Estimates, from a fitted model

# ML-estimated Debye θ [kelvin]; ML-estimated heat of formation [eV per atom]; ML-estimated modulus of rigidity [GPa]; ML-estimated volume per atom [Å³]
hexagonal NAu5 (P6/mmm, No. 191) | 132 0.41 21.9 17.36
P63/mmc Sr2CdSb2 | 211 -0.90 21.3 33.2
Cu2SiO4 | 479 -1.79 54 10.56
CuSb2Pd7 | 242 -0.38 40.0 15.73
Ga1.76Sb0.24S0.3 | 235 -0.23 27.4 21.6
DyInGe2 | 235 -0.54 32.6 21.4
SAs3 | 206 -0.09 13.5 23.6
EuIr1.2Pt0.8Si2 | 256 -1.01 64 17.17
orthorhombic Si0.36Ge0.64B3 (Imma, No. 74) | 863 -0.06 127 10.53
Sc2STe | 363 -1.74 48.4 20.8
cubic MnAlB2 (Fm-3m, No. 225) | 805 -0.35 134 9.10
SrRhSi0.2Ge2.8 | 277 -0.59 36.3 19.83
SrSi0.95Sn0.05Pt | 232 -0.98 28.4 22.7
HoOs2 | 270 -0.31 79 17.68
LaMo2B2Ru | 380 -0.38 90 14.99
InBi3Rh | 142 -0.19 20.7 26.2